Surrogate-model predictions

Q: What does surrogate HSE06 give for As on O's site next to a vacancy of O in α-quartz SiO2 (remark: shallow levels aren't counted)?
A: The 0/-1 level relative to the VBM is 4.4 eV.

Task: estimate the ML-HSE06 result for the F_N-Nb_Ga pair in wurtzite GaN (space group P63mc) (remark: shallow levels aren't counted).
Answer: E(+2/+1) − E_VBM 2.35 eV

Task: estimate the ML-HSE06 result for Li on Ga's site next to Si on Ga's site in zinc-blende GaAs (remark: shallow levels aren't counted).
Answer: transition level above valence band (0/-1) 0.06 eV

Q: What does estimated HSE06 give for a complex of a germanium atom occupying an aluminum site and tin on the aluminum site in α-Al2O3 (space group R-3c) (remark: shallow levels aren't counted)?
A: The thermodynamic +2/0 level above the valence band is 4.99 eV.

Task: estimate the ML-estimated HSE06 result for the nearest-neighbour pair of the Mg_In substitutional defect and one Sn atom in place of a host Ga atom in crystalline InGaZnO4, with Ga and Zn ordered in rows (remark: shallow levels aren't counted).
Answer: energy of the +1/0 transition above the valence band top 0.16 eV

Q: What does ML-estimated HSE06 give for Ca at a site normally held by B adjacent to Ti substituting for B in bulk hexagonal BN (remark: shallow levels aren't counted)?
A: The position of the 0/-1 level above the VBM is 3.9 eV.

Q: What does ML-HSE06 give for the nearest-neighbour pair of Zn on the Ga sublattice and a single Re atom replacing Ga in zinc-blende GaP (remark: shallow levels aren't counted)?
A: The ε(+1/0) above the valence band maximum is 0.7 eV.

Q: What does estimated HSE06 give for F substituting for O next to K replacing a Mg atom in MgO (space group Fm-3m) (remark: shallow levels aren't counted)?
A: The transition level above valence band (+1/0) is 0.39 eV.

Task: estimate the ML-HSE06 result for the first-neighbour pair formed by a single In atom replacing Al and the Fe_Al substitutional defect in wurtzite AlN (remark: shallow levels aren't counted).
Answer: transition level for +1/0 relative to the VBM 0.45 eV